Within ML-r2SCAN+rVV10 with HSE06 band edges, a missing Sn atom (V_Sn) in Ga2SnTe (I-42d) (remark: further charges may be stable) is found to have a (0/−) level relative to the valence band maximum of 0.15 eV.
Within ML-r2SCAN+rVV10 with HSE06 band edges, S on the W site (S_W) in W3Te2S4 (P-6m2) (remark: further charges may be stable) is found to have a (0/−) level relative to the valence band maximum of 0.72 eV.